# Surrogate-model predictions for real and hypothetical materials

## Cu₂BaGeSe₄ [I-42m, No. 121]
ML-HSE06 hybrid DFT results
remark: without LO-TO splitting
ω_max(Γ): 276 cm⁻¹

## barium tin tantalum oxide Ba₇SnTa₃₂O₈₈ [P312, No. 149]
ML-r2SCAN meta-GGA results
remark: without LO-TO splitting
ω_max(Γ): 931 cm⁻¹

## copper cobalt iron fluoride CuCoFeF₆ [P4₂nm, No. 102]
ML-r²SCAN+U results
remark: without LO-TO splitting
ω_max(Γ): 496 cm⁻¹

## Pr(SeH)₃ [P6₃/m, No. 176]
ML-r2SCAN meta-GGA results
remark: without LO-TO splitting
ω_max(Γ): 2517 cm⁻¹

## BaLa3P4O16 [P-4m2]
ML-r2SCAN meta-GGA results
remark: without LO-TO splitting
ω_max(Γ): 1043 cm⁻¹

## Li₂Te₂O₇ [P3, No. 143]
ML-r2SCAN meta-GGA results
remark: without LO-TO splitting
ω_max(Γ): 832 cm⁻¹

## iron mercury thiocyanate (HgFe(SCN)₄) [I-4, No. 82]
ML-r2SCAN meta-GGA results
remark: without LO-TO splitting
ω_max(Γ): 2097 cm⁻¹

## Pm₂O₂S [P-3m1, No. 164]
ML-r2SCAN meta-GGA results
remark: without LO-TO splitting
ω_max(Γ): 438 cm⁻¹

## CdTeS₃ [P2₁/c, No. 14]
ML-r²SCAN+rVV10 results
remark: without LO-TO splitting
ω_max(Γ): 383 cm⁻¹

## Ba2BPSe5 [Cmc21]
ML-r²SCAN+rVV10 results
remark: without LO-TO splitting
ω_max(Γ): 791 cm⁻¹

## BaMn₂SbO₄ [C2, No. 5]
ML-r²SCAN+U results
remark: without LO-TO splitting
ω_max(Γ): 631 cm⁻¹

## sodium lithium oxide NaLiO [I4/mmm, No. 139]
ML-r2SCAN meta-GGA results
remark: without LO-TO splitting
ω_max(Γ): 595 cm⁻¹

## lead aluminum chloride PbAl₂Cl₈ [P2/c, No. 13]
ML-r²SCAN+rVV10 results
remark: without LO-TO splitting
ω_max(Γ): 539 cm⁻¹

## Ba2Sc2O4(CO3) [P-3m1]
ML-r2SCAN meta-GGA results
remark: without LO-TO splitting
ω_max(Γ): 1507 cm⁻¹

## CsTi2(AsO4)3 [R-3c]
ML-r2SCAN meta-GGA results
remark: without LO-TO splitting
ω_max(Γ): 1007 cm⁻¹

## cesium lithium gallium fluoride Cs₂LiGa₃F₁₂ [P6₃/mmc, No. 194]
ML-r2SCAN meta-GGA results
remark: without LO-TO splitting
ω_max(Γ): 643 cm⁻¹

## magnesium palladium oxide Mg₂Pd₂O₇ [P1, No. 1]
ML-r²SCAN+U results
remark: without LO-TO splitting
ω_max(Γ): 731 cm⁻¹

## lithium indium rhodium oxide LiInRh₄O₈ [F-43m, No. 216]
ML-r2SCAN meta-GGA results
remark: without LO-TO splitting
ω_max(Γ): 626 cm⁻¹

## NH4FeBr3 [P1]
ML-r²SCAN+U+rVV10 results
remark: without LO-TO splitting
ω_max(Γ): 3540 cm⁻¹

## lead rhodium fluoride Pb₂RhF₇ [P4/mmm, No. 123]
ML-r2SCAN meta-GGA results
remark: without LO-TO splitting
ω_max(Γ): 551 cm⁻¹

## actinium fluoride (AcF₃) [P-4b2, No. 117]
ML-r2SCAN meta-GGA results
remark: without LO-TO splitting
ω_max(Γ): 389 cm⁻¹

## yttrium palladium germanide YPdGe₂ [Cmcm, No. 63]
ML-r2SCAN meta-GGA results
remark: without LO-TO splitting
ω_max(Γ): 259 cm⁻¹

## americium niobium oxide Am₃NbO₇ [C222₁, No. 20]
ML-r2SCAN meta-GGA results
remark: without LO-TO splitting
ω_max(Γ): 760 cm⁻¹

## magnesium gallium oxide Mg₆GaO₈ [Fm-3m, No. 225]
ML-r2SCAN meta-GGA results
remark: without LO-TO splitting
ω_max(Γ): 588 cm⁻¹

## CaZnBe₂(BO₃)₂F₂ [P-3, No. 147]
ML-r2SCAN meta-GGA results
remark: without LO-TO splitting
ω_max(Γ): 1256 cm⁻¹

## strontium manganese tin oxide Sr₇MnSn₈O₂₄ [P4mm, No. 99]
ML-r²SCANh results
remark: without LO-TO splitting
ω_max(Γ): 790 cm⁻¹

## SrNd2ZrN4 [R3m]
ML-r2SCAN meta-GGA results
remark: without LO-TO splitting
ω_max(Γ): 579 cm⁻¹

## Hf4PtGa3 [C2/m]
ML-r2SCAN meta-GGA results
remark: without LO-TO splitting
ω_max(Γ): 245 cm⁻¹

## copper(II) hypophosphite (Cu(H₂PO₂)₂) [Ibca, No. 73]
ML-r2SCAN meta-GGA results
remark: without LO-TO splitting
ω_max(Γ): 2664 cm⁻¹

## bismuth iron scandium oxide Bi₂FeScO₆ [P1, No. 1]
ML-r²SCAN+U results
remark: without LO-TO splitting
ω_max(Γ): 672 cm⁻¹

## Tm₈At₇IO₈ [P4/nmm, No. 129]
ML-r²SCAN+rVV10 results
remark: without LO-TO splitting
ω_max(Γ): 604 cm⁻¹

## Li2P12HN21 [C2/c]
ML-r2SCAN meta-GGA results
remark: without LO-TO splitting
ω_max(Γ): 1660 cm⁻¹